Machine-learning estimates, not calculations

| formula | method | remark | work of separation [J/m²] |
|---|---|---|---|
| P21212 Pd7Se4(010) on Pm-3n Nb3Ge(110) | surrogate r²SCAN+rVV10 | - | 4.52 |
| Fm-3m Co(111) on P63mc ZnO(0001)B | surrogate r²SCAN+rVV10 | this method failed a lab check: work of separation | 2.09 |
| Fm-3m AgBr(100) on I4/m Ba2CaWO6(110) | surrogate r²SCAN+rVV10 | - | 0.94 |
| LaRh2(100) on top of Cu2ZnGeSe4(001) | surrogate r²SCAN+rVV10 | this method failed a lab check: work of separation | 2.18 |
| Y5Ge3(0001) on top of Ta2Si(112) | surrogate r²SCAN+rVV10 | - | 2.88 |
| HfGe2(021) on top of β-Co(110) | surrogate r²SCAN+rVV10 | - | 3.27 |
| Nb2GaC(0001) on top of LaH2(111) | surrogate r²SCAN+rVV10 | - | 2.54 |
| VH2(110) on top of RbTmS2(10-14) | surrogate r²SCAN+rVV10 | this method failed a lab check: work of separation | 1.28 |
| MoSe2(0001) on top of Pd3P2S8(0001) | surrogate r²SCAN+rVV10 | - | 0.13 |
| Cmcm SrSn(001) on P63/mmc Mo2GaC(10-10) | surrogate r²SCAN+rVV10 | - | 1.23 |
| LaSn3(110) on top of BaSe(100) | surrogate r²SCAN+rVV10 | this method failed a lab check: work of separation | 0.67 |
| R-3m NiBr2(0001) on R-3m BaGeF6(01-12) | surrogate r²SCAN+rVV10 | - | 0.15 |